Surrogate-model predictions

We ran ML-predicted r2SCAN+rVV10 on the cubic CsAu(110)/orthorhombic MgB$_4$(101) interface and found that its work of separation is 1.03 J/m².
We ran ML-predicted r2SCAN+rVV10 on P6/mmm YSi2(11-20) on Im-3m Ta(110) and found that its work of separation is 3.45 J/m².
When the rhombohedral Pt$_2$Te$_3$(0001)/orthorhombic RuAl$_2$(001) interface is calculated with ML-predicted r2SCAN+rVV10 (remark: this method failed a lab check: work of separation), the work of separation is 1.11 J/m².
We ran ML-predicted r2SCAN+rVV10 on Fm-3m VN(100) on Pm-3m KHgF3(110) (remark: this method failed a lab check: work of separation) and found that its work of separation is 1.99 J/m².
We ran ML-predicted r2SCAN+rVV10 on the orthorhombic Co$_2$Si(100)/cubic Ag(110) interface and found that its work of separation is 2.59 J/m².
We ran ML-predicted r2SCAN+rVV10 on the cubic GaAs(110)/cubic NdPdBi(110) interface and found that its work of separation is 1.14 J/m².
We ran ML-predicted r2SCAN+rVV10 on the cubic TbZn(111)/orthorhombic Li$_2$PdO$_2$(011) interface (remark: this method failed a lab check: work of separation) and found that its work of separation is 2.29 J/m².
We ran ML-predicted r2SCAN+rVV10 on the cubic RhSi(110)/monoclinic Ca$_3$WO$_6$(10$\bar{1}$) interface (remark: this method failed a lab check: work of separation) and found that its work of separation is 1.55 J/m².
When Pnma Ni2Ge(101) on R3m InGaZnO4(11-20) is calculated with ML-predicted r2SCAN+rVV10 (remark: this method failed a lab check: work of separation), the work of separation is 1.53 J/m².
When the cubic Cs$_2$SnCl$_6$(100)/cubic K$_3$OI(100) interface is calculated with ML-predicted r2SCAN+rVV10, the work of separation is 0.46 J/m².
We ran ML-predicted r2SCAN+rVV10 on Sr(001) on a PtSi(011) substrate (remark: this method has passed no lab check, and failed one on pairs that react) and found that its work of separation is 2.19 J/m².
When the cubic TbMg(100)/rhombohedral Bi$_2$Te$_3$(0001) interface is calculated with ML-predicted r2SCAN+rVV10 (remark: this method failed a lab check: work of separation), the work of separation is 2.49 J/m².
When the monoclinic BiO$_2$(100)/tetragonal InGaP$_2$(112) [zincblende (110)] interface is calculated with ML-predicted r2SCAN+rVV10, the work of separation is 0.68 J/m².
When F-43m GaN(110) on P-3m1 CaCd2As2(10-11) is calculated with ML-predicted r2SCAN+rVV10, the work of separation is 0.88 J/m².
We ran ML-predicted r2SCAN+rVV10 on the cubic PtAl(110)/cubic SrCl$_2$(110) interface (remark: this method failed a lab check: work of separation) and found that its work of separation is 0.87 J/m².
When P63/mmc Mg(0001) on Pm-3m HoTl(100) is calculated with ML-predicted r2SCAN+rVV10, the work of separation is 1.65 J/m².
When the cubic MgTe$_2$(100)/tetragonal MnF$_2$(100) interface is calculated with ML-predicted r2SCAN+rVV10, the work of separation is 0.7 J/m².
When I41md TaP(101) on I41/amd ZrSiO4(100) is calculated with ML-predicted r2SCAN+rVV10 (remark: this method failed a lab check: work of separation), the work of separation is 1.5 J/m².
When F-43m GaN(110) on R-3m TlSbTe2(10-14) is calculated with ML-predicted r2SCAN+rVV10, the work of separation is 1.05 J/m².
We ran ML-predicted r2SCAN+rVV10 on P4/mmm PdHg(101) on P42/n Nb3Si(110) and found that its work of separation is 3.35 J/m².
We ran ML-predicted r2SCAN+rVV10 on the cubic ZrRh$_3$(100)/orthorhombic FeAs$_2$(101) interface (remark: this method failed a lab check: work of separation) and found that its work of separation is 3.57 J/m².
When the tetragonal TiGa$_3$(112)/orthorhombic Ge$_2$ON$_2$(110) interface is calculated with ML-predicted r2SCAN+rVV10 (remark: this method failed a lab check: work of separation), the work of separation is 2.22 J/m².
When Ca(111) on a C-terminated Ti$_3$AlC(001) substrate is calculated with ML-predicted r2SCAN+rVV10 (remark: this method has passed no lab check, and failed one on pairs that react), the work of separation is 1.63 J/m².
When P21/c MoO2(10-1) on Pbcn MgNb2O6(100) is calculated with ML-predicted r2SCAN+rVV10 (remark: this method failed a lab check: work of separation), the work of separation is 0.94 J/m².